Estimated by a model fitted to DFT

Formula & Symmetry & Case & Method & Rate-limiting migration barrier [eV] \\
\hline
SiC & P63mc & interstitial Ca atom [+2], 4H & estimated HSE06 & 2.37 \\